P4₂/nmc ZrO₂(100)/R3̄c Fe₂O₃(011̄2) by ML-r2SCAN+rVV10 with HSE06 band edges -> valence band discontinuity ΔEv (positive if higher in the film) -0.89 eV
I4̄2d SiO₂(101) deposited on Pnma SrGeO₃(010) by ML-r2SCAN+rVV10 (remark: this method failed a lab check) -> interface separation energy 2.09 J m-2
Ba2GeO3F2 (space group Pnma), at 300 K by ML-r2SCAN -> kL (no isotope scattering) 1.54 W m⁻¹ K⁻¹
Bi₅Se₂ (space group C2/c) by ML-r2SCAN -> room-temperature resistivity 142 μΩ·cm
1L BiOCl on a TiS₂ electrode by ML-r2SCAN+rVV10 with HSE06 band edges (remark: this method failed a lab check) -> Ec − EF at the interface 1.27 eV
Mg₉Mn₂O₁₆PtW (space group P2₁/m) by ML-r2SCAN+U -> hole effective mass 5.6 m₀
2L-WS₂ by ML-r2SCAN+rVV10 (remark: this method failed a lab check) -> separation work 0.344 J m-2
Bi2O2Te (space group C2/m) by ML-HSE06 -> ε_inf 10.2
amorphous GeAsSbTe (atomic ratio Ge:As:Sb:Te = 32:14:15:39) by ML-r2SCAN+D3 (remark: a learned potential made the glass) -> E_form 0.07 eV atom⁻¹
Mg9Zn9Ag2Pd4 (space group P-62m) by ML-r2SCAN -> predicted band gap 0.00 eV
Al₄BeGeO₁₁Ti (space group P1) by ML-r2SCAN+U (remark: without LO-TO splitting) -> ω_max(Γ) 891 cm-1
AuGe₂Hg₃LaPd (space group P6₃/mmc) by ML-PBEsol + spin-orbit coupling -> room-temperature resistivity 55 μΩ·cm
Al₂Cl₈GaRb (space group R3̄) by ML-r2SCAN+rVV10 -> predicted band gap 4.92 eV
monolayer ZrS3 on Sn(100) by ML-r2SCAN+rVV10 -> unrelaxed work of adhesion 0.36 J m-2
ZrO₂–crystalline Ni₃Al interface by ML-r2SCAN (remark: a learned potential made the glass) -> unrelaxed W_sep 1.83 J m-2
CdO₄Sr₂ (space group P4₁22), at 300 K by ML-r2SCAN -> kL (no isotope scattering) 3.7 W m⁻¹ K⁻¹
CaGaNTi₂ (space group P4/mmm) by ML-r2SCAN -> predicted band gap 0.00 eV
R3̄m RbNdSe₂(101̄4)/R3̄m Bi₂Te₃(0001) by ML-r2SCAN+rVV10 with HSE06 band edges (remark: 4f levels left out) -> valence band discontinuity ΔEv (positive if higher in the film) 0.21 eV
NaCr6O7 (space group R-3) by ML-r2SCAN -> enthalpy of formation -1.98 eV atom⁻¹
interface between Co(0001) and corundum-structured Ga₂O₃(112̄0) by ML-r2SCAN+rVV10 with HSE06 band edges -> Ec − EF at the interface 0.89 eV
Mg₁₃Pt₂ (122) (space group P1̄) by ML-r2SCAN -> E_vac − EF 3.74 eV
BCoFe₃Gd (space group P6/mmm) by ML-r2SCAN -> bulk modulus B 142 GPa
Ga₄Mn₄Zn₄Zr (118) (space group I4/mmm) by ML-r2SCAN -> r²SCAN ΔE_ads(N) -1.13 eV
F-43m ZnS(100) on Fm-3m NaCl(100), fit 2 by ML-r2SCAN+rVV10 with HSE06 band edges -> valence band discontinuity ΔEv (positive if higher in the film) 2.49 eV